Calculated results with some random noise added

polar orthorhombic HfO2, complex of C replacing an O atom and Ta at a Hf site
functional: approximate HSE06
remark: the host may rearrange around C_O–Ta_Hf(+5)
+5/+3 level below the conduction band minimum: 3.22 eV